compound & space group & method & modulus of rigidity [GPa] \\
\hline
FrK$_{2}$P & #225 & ML-DFT (PBEsol) & 9.3 \\
Fe$_{5}$RhSe$_{3}$O$_{18}$ & #5 & ML-r²SCAN+rVV10 & 66 \\